Meanwhile, the ML-estimated indentation hardness of Al1.27Pt0.73 is 10.0 gigapascals.
Meanwhile, the ML-estimated fundamental band gap of BaAg2SiS4 is 2.03 eV.
Meanwhile, the ML-estimated fundamental band gap of BiC3ON8.99B0.01H6 is 2.88 eV.
Meanwhile, the ML-estimated bulk modulus K of cubic Ni1.94Mg0.06GeO4 (Fd-3m) is 200 GPa.
Meanwhile, the ML-estimated highest optical mode frequency of BaZn2SiP4 is 503 wavenumbers.
Meanwhile, the ML-estimated direct gap of NiB2S4 is 1.3 eV.
Meanwhile, the ML-estimated fundamental band gap of Pr4GdInS2O7 is 3.46 eV.
Meanwhile, the ML-estimated fundamental band gap of orthorhombic Zn0.57Mn0.43GeO2 (space group Pna21) is 3.16 eV.